Predictions of a model fitted to DFT

[ML-r²SCAN] GaSr2Ge3 (Fmmm, orthorhombic): hyperbolic window width = 0.000 eV
[ML-r2SCAN+rVV10] Au40Ru8Ta7Hf (Cmcm, orthorhombic): interband imaginary permittivity ε″ at 1.25 eV = 38.3
[ML-HSE06] C14H8Se2 (P21/c, monoclinic): predicted direct gap Eg^dir = 3.37 eV
[ML-r²SCAN] Ba9Si3N2 (P-3m1, trigonal): square root of the mean-square Fermi velocity = 2.43 ×10⁵ m/s